GaSc$_{6}$Ti in Pm$\bar{3}$, (2 1 0) facet
functional: ML-r²SCAN
work function Φ: 3.41 eV

N$_{2}$RuY in P4/nmm, (1 0 2) facet
functional: ML-GGA-PBEsol
work function Φ: 3.64 eV